Estimates for ideal, clean interfaces

indium oxide (100) with a potassium bromide (100) overlayer / ML-estimated r2SCAN+rVV10 / W_sep: 0.9 J/m²
Pbam Ti9Se2(010) on R-3m CuGaO2(01-12) / ML-estimated r2SCAN+rVV10 (remark: this method failed a lab check: work of separation) / W_sep: 1.6 J/m²
MgBe2N2(10-11) with a calcium selenide (100) overlayer / ML-estimated r2SCAN+rVV10 / W_sep: 0.4 J/m²
PtAl(110) with a LuPd(100) overlayer / ML-estimated r2SCAN+rVV10 / W_sep: 4 J/m²
Cu2CdGeTe4(001) with a barium sulfide (100) overlayer / ML-estimated r2SCAN+rVV10 / W_sep: 0.7 J/m²
cadmium oxide (100) with a XeIF7(001) overlayer / ML-estimated r2SCAN+rVV10 / W_sep: 0.2 J/m²
Zr2Ni(101) with a niobium monoxide (100) overlayer / ML-estimated r2SCAN+rVV10 / W_sep: 3.3 J/m²
indium monosulfide (100) with a LiPb(11-20) overlayer / ML-estimated r2SCAN+rVV10 (remark: this method failed a lab check: work of separation) / W_sep: 0.5 J/m²
Pm-3m FeCo(110) on I222 Ag2BaSnS4(001) / ML-estimated r2SCAN+rVV10 (remark: this method failed a lab check: work of separation) / W_sep: 1.8 J/m²
I4/mmm In(001) on Pa-3 PtAs2(110) / ML-estimated r2SCAN+rVV10 (remark: this method failed a lab check: work of separation) / W_sep: 1.8 J/m²
RbLaS2(10-14) with a tetragonal lead titanate (100) overlayer / ML-estimated r2SCAN+rVV10 / W_sep: 0.8 J/m²
P-4m2 AlGaAs2(100) [zincblende (110)] on Pnma P2O5(100) / ML-estimated r2SCAN+rVV10 / W_sep: 0.3 J/m²
potassium bromate (11-20) with a SrHg(100) overlayer / ML-estimated r2SCAN+rVV10 (remark: this method failed a lab check: work of separation) / W_sep: 4.3 J/m²
dinickel silicide (101) with a zirconium disilicide (021) overlayer / ML-estimated r2SCAN+rVV10 / W_sep: 3.4 J/m²
Nb3Se4(11-20) with a hafnium disilicide (010) overlayer / ML-estimated r2SCAN+rVV10 / W_sep: 1.8 J/m²
beryllium(10-11) with a vanadium nitride (100) overlayer / ML-estimated r2SCAN+rVV10 / W_sep: 1.8 J/m²
copper zinc germanium sulfide (001) with a zinc monoarsenide (100) overlayer / ML-estimated r2SCAN+rVV10 / W_sep: 0.7 J/m²
arsenic(0001) with a molybdenum disilicide (001) overlayer / ML-estimated r2SCAN+rVV10 / W_sep: 1 J/m²
SrAg5(10-10) with a lanthanum monotelluride (100) overlayer / ML-estimated r2SCAN+rVV10 / W_sep: 1.1 J/m²
R-3m KPrO2(0001) on Fm-3m GeTe(111) / ML-estimated r2SCAN+rVV10 / W_sep: 0.5 J/m²
BaMoO3(110) with a vanadium aluminum carbide (0001) overlayer / ML-estimated r2SCAN+rVV10 / W_sep: 2.9 J/m²
magnesium germanium phosphide (001) with an orthorhombic barium titanate (100) overlayer / ML-estimated r2SCAN+rVV10 / W_sep: 1.1 J/m²
titanium monoselenide (10-10) with a PdCoO2(01-15) overlayer / ML-estimated r2SCAN+rVV10 / W_sep: 1.6 J/m²
P6/mmm LaGa2(10-12) on P4/mbm Ta3B2(110) / ML-estimated r2SCAN+rVV10 / W_sep: 3.3 J/m²